Estimated by a model fitted to DFT

| Crystal | System | Method | Remark | Energy of the -1/-2 transition above the valence band top [eV] |
|---|---|---|---|---|
| α-Al2O3 | La_Al-Be_i complex | surrogate HSE06 | shallow levels aren't counted | 8.1 |